These calculated values have been blurred a little, so none is exact

At the approximate hybrid DFT (HSE06) level, a defect pair of tantalum incorporated on the hafnium sublattice and nitrogen incorporated on the oxygen sublattice in hafnia (space group Pca21) (remark: some electrons of N_O–Ta_Hf(-4) may be the host's own; some electrons of N_O–Ta_Hf(-5) may be the host's own; N_O–Ta_Hf(-5) may not be converged) shows a transition level above valence band (-4/-5) of 5.37 eV. At the approximate hybrid DFT (HSE06) level, S on Si's site next to interstitial Ni in diamond cubic Si (space group Fd-3m) (remark: S_Si–Ni_i(-1) has rearranged away from the named sites) shows a binding energy (positive if they attract) (Fermi level at the conduction band's bottom) of 1.02 eV.